Surrogate-model predictions

* Hf0.5Zr0.5O2 in hafnia's polar orthorhombic form, with Hf and Zr in alternate (001) planes, Ta on Hf's site next to Ta on Hf's site: ML-HSE06 binding energy (positive if they attract) (Ta_Hf(-3) + Ta_Hf(0) → Ta_Hf–Ta_Hf(-3)) 0.42 eV
* wurtzite AlN, B occupying one Al site and Sb occupying one Al site side by side: ML-HSE06 (remark: shallow levels aren't counted) distance of the 0/-2 level below the conduction band 0.32 eV
* SiC (P63mc), interstitial Mn atoms, q = -1, 4H: ML-r2SCAN activation energy for migration 2.43 eV
* wurtzite GaN, Li at a Ga site beside Ga on the N site: ML-predicted HSE06 (remark: shallow levels aren't counted) -1/-2 thermodynamic level below the CBM 0.07 eV
* silicon, Fe_i-K_i complex: ML-predicted HSE06 binding energy (positive if they attract) (Fermi level at mid-gap) 0.02 eV
* rutile GeO2, single Mn atom replacing Ge immediately neighbouring Sr on the Ge sublattice: estimated HSE06 equilibrium binding energy at the conduction band's bottom -0.67 eV
* polar orthorhombic HfO2, B on Hf's site next to interstitial H: ML-predicted HSE06 (remark: shallow levels aren't counted) 0/-2 ionization level above the VBM 4.24 eV
* diamond-cubic Ge (Fd-3m), Al-on-Ge substitution directly beside In on the Ge sublattice: surrogate HSE06 stabilization energy of the pair in Al_Ge(-1) + In_Ge(-1) + h⁺ → Al_Ge–In_Ge(-1) -0.27 eV
* bixbyite In2O3, C on O's site next to Mn on In's site: estimated HSE06 binding energy (positive if they attract) (C_O(+4) + Mn_In(0) → C_O–Mn_In(+4)) 0.75 eV
* zinc-blende AlAs (F-43m), nearest-neighbour configuration of a single C interstitial and the Mn_i defect: ML-estimated HSE06 binding energy (positive if they attract) (C_i(-1) + Mn_i(+1) → C_i–Mn_i(0)) 1.88 eV
* monoclinic ZrO2, complex of Be on the Zr site and substitutional Re on the Zr sublattice: ML-estimated HSE06 (remark: shallow levels aren't counted) position of the +3/+1 level above the VBM 0.83 eV
* SnO, interstitial Mo atoms with charge +2, tetragonal: ML-r2SCAN migration energy 1.17 eV
* anatase TiO2 (I41/amd), interstitial sodium beside a titanium vacancy: ML-estimated HSE06 (remark: shallow levels aren't counted) transition level above valence band (+1/-3) 1.71 eV
* cubic Y2O3 (Ia-3), nearest-neighbour pair of an extra Cl atom between lattice sites and Hf substituting for Y: ML-predicted HSE06 (remark: shallow levels aren't counted) E(+1/0) − E_VBM 2.34 eV
* GaP (F-43m), vacancy-assisted Li on Ga sites (with V_Ga) in the -5 charge state, zinc-blende: ML-estimated HSE06 migration barrier 1.78 eV
* rock-salt MgO, nearest-neighbour configuration of one C atom in an interstitial position and substitutional Ga on the Mg site: ML-estimated HSE06 (remark: shallow levels aren't counted) -1/-2 charge-state transition energy above the VBM 6.24 eV
* zinc-blende GaAs, Ga substituting for As adjacent to the Nb_Ga substitutional defect: ML-HSE06 charge-conserving binding energy for Ga_As(-2) + Nb_Ga(0) → Ga_As–Nb_Ga(-2) 0.63 eV
* Ga2O3 (C2/m), vanadium migration by the interstitial mechanism, β-phase, charge +4: estimated HSE06 migration barrier 0.99 eV
* zinc-blende InP (F-43m), Li atom occupying an In site next to Si replacing an In atom: ML-HSE06 (remark: shallow levels aren't counted) transition level for 0/-1 relative to the VBM 0.18 eV
* zinc-blende ZnS, interstitial K atom in the first coordination shell of Si substituting for Zn: estimated HSE06 binding energy with pair and constituents neutral 0.64 eV
* C (Fd-3m), Be_C-Cu_i pair: estimated HSE06 (remark: shallow levels aren't counted) thermodynamic +1/0 level above the valence band 0.56 eV
* beta-Si3N4 (P63/m), yttrium on the silicon site beside indium at a silicon site: ML-estimated HSE06 charge-conserving binding energy for In_Si(-1) + Y_Si(-1) → In_Si–Y_Si(-2) -0.7 eV
* SiO2 (P3221), migration of interstitial platinum, α-quartz, charge +1: surrogate r2SCAN migration barrier 0.6 eV
* LaAlO3 (R-3c), interstitial Mo atom in charge state +3, rhombohedral: ML-r2SCAN long-range migration barrier 2.24 eV
* fluorite CeO2, single As atom replacing Ce directly beside a single F atom replacing O: surrogate HSE06 (remark: shallow levels aren't counted) ε(+2/0) measured down from the conduction band edge 1.04 eV
* MoS2 (P63/mmc), +1 state of P interstitial, bulk 2H: surrogate r2SCAN migration barrier 0.89 eV
* BeO (P63mc), vanadium migration by the interstitial mechanism, wurtzite, charge +1: ML-r²SCAN migration barrier 1.62 eV
* BAs, diffusing Au interstitials [-1], zinc-blende: surrogate r2SCAN migration barrier 1.27 eV
* bulk 2H-WS2, Cr_i-Mn_i complex: ML-HSE06 binding energy (positive if they attract) (Cr_i(+1) + Mn_i(+2) → Cr_i–Mn_i(+3)) -0.33 eV
* cuprite Cu2O, Nb on interstitial sites carrying total charge +2: ML-estimated r2SCAN kinetic barrier to long-range diffusion 0.99 eV
* zinc-blende ZnTe, -1 state of Sc_Zn + V_Zn complex: ML-predicted r2SCAN migration barrier 1.35 eV
* tetragonal SrTiO3 (I4/mcm), Ta on the Sr site next to an extra, interstitial Fe atom: ML-HSE06 (remark: shallow levels aren't counted) transition level above valence band (+3/+2) 2.98 eV